CeMoH2Br4 (P-6m2); ML-r2SCAN+rVV10; hole mass 20.6 m_e
film of orthorhombic CaZrO3(001) on monoclinic ZnWO4(110), coincidence cell 2; ML-r2SCAN+rVV10 with HSE06 band edges; valence offset (film less substrate) 0.30 eV
MgCr4S6 (#2); ML-r2SCAN; plasma frequency 1.15 eV
Mg3CoNi2 (#30); ML-r2SCAN; predicted band gap 0.00 eV
Zr3Cu7V2 (R-3m); ML-r2SCAN; predicted band gap 0.00 eV
TiSi2(010) (Cmcm)/cubic AlP(110); ML-r2SCAN+rVV10 (remark: this method failed a lab check); work of separation 1.88 J/m²
NaSc(CO3)2 (#148), (0001) surface plane; ML-r2SCAN+rVV10; ionization energy 5.51 eV
Cr2H30C30SeO5 (#15), (010) surface plane; ML-r2SCAN+rVV10; ionization energy 4.59 eV
Ca2AuNi2 (#12); ML-r2SCAN+rVV10; plasma frequency 3.24 eV
rhombohedral BaSiF6(10-10)/orthorhombic Sr2Ta2O7(010); ML-r2SCAN+rVV10 (remark: this method failed a lab check); work of separation 0.66 J/m²
Nb3Tl/a-Al2O3 interface; ML-r2SCAN (remark: a learned potential made the glass; this method failed a lab check); effective work function 4.02 eV
MnZr4 (Im-3m), Zr migration by the interstitial mechanism, path: the easiest; ML-r2SCAN on a learned potential's paths; migration barrier 0.33 eV
amorphous SiO2/HfO2 stack with an oxide layer whose cations are 75% strontium and 25% scandium; ML-r2SCAN (remark: a learned potential made the glass; this method failed a lab check; the HfO2 is largely crystalline); threshold shift -0.958 V
Nb24Fe4Cu15Pd5 (P42nm); ML-r2SCAN; formation energy -0.05 eV/atom
CdGeP2 (I-42d), Cd migration by the interstitial mechanism, charge: 2, path: the easiest; ML-HSE06 on a learned potential's paths; migration barrier 0.23 eV
junction between Al0.4375Ga0.5625Sb and Zn0.1875Mg0.8125Se (substrate: InAs(001)); ML-HSE06 + spin-orbit coupling (remark: this method failed a lab check); hole barrier from the first layer into the second 2.03 eV